Estimates, from a fitted model

For each compound: ML-estimated formation enthalpy [eV/atom]; ML-estimated bulk modulus [gigapascals]; ML-estimated highest optical phonon frequency [cm⁻¹]; ML-estimated Debye temperature [K]; ML-estimated melting point [K]
RbLiYF5 = -3.77, 38.4, 560, 304, 1041
LaO6 = -1.20, 34.9, 1300, 269, 730
PH₄ClO₄ = -1.42, 18.8, 3400, 319, 450
PtSnAg₂Se₄ = -0.30, 44.7, 230, 161, 976
Ag₃ScF₆ = -2.36, 58, 530, 209, 886
LuSi₃ = -0.38, 100, 390, 405, 1389
Na₂SeS₄ (Fddd) = -0.61, 18.1, 450, 221, 538
In₃I₁₁Br₂ = -0.54, 10.3, 200, 103, 470
MgBa₃O₄ = -2.90, 80, 520, 312, 1825
Nb1.67Fe11.33 = -0.05, 158, 320, 427, 1608
La₂Cs₂O = -1.02, 13.6, 240, 108, 945
K2HfZrS5 = -1.79, 41.9, 420, 262, 1562
Mn₂Eu = -0.05, 51, 230, 239, 1173
Er₀.₄Gd₀.₆NiO₃ = -2.50, 171, 610, 449, 1780
FeCe₂N₃ (Immm) = -1.49, 167, 600, 415, 2018
GaN₃ = 0.31, 52, 1800, 410, 739
CdI₃K = -1.10, 15.7, 160, 122, 640
Be3As2 = -0.28, 83, 600, 495, 1766
K4CdSi2Se2O13 = -1.99, 49.9, 1000, 360, 1110
Gd0.7Y0.3NiO2.968 = -2.51, 173, 610, 476, 1791
BaNaH₃ = -0.51, 26.9, 870, 328, 986
KH₃Cl₄ = -1.12, 10.7, 1700, 205, 313
lanthanum(II) fluoride = -3.91, 80, 340, 312, 1637
H₂N = -0.13, 11.8, 3500, 340, 254
zirconium(IV) iodide = -1.01, 11.1, 230, 113, 707
AlH₉I₃N₃ = -0.58, 13.4, 2800, 188, 532
Si₃Pt (P4₂/mnm) = -0.19, 141, 430, 351, 1117
Pb₂Ni = -0.02, 71, 150, 166, 797
SiNiAg₂C₆S₁₃ = -0.03, 15.4, 1300, 198, 655
In₄Eu₅ = -0.57, 31.6, 140, 165, 1129
CsBrO₂F₂ = -1.19, 12.9, 760, 155, 478
Tl₂Na₃H₆I₃O₆ = -1.11, 18.9, 2400, 168, 590